Surrogate-model predictions

## polar orthorhombic HfO2, N_O-K_i pair
ML-estimated HSE06 results
remark: shallow levels aren't counted
transition level above valence band (0/-2): 5.78 eV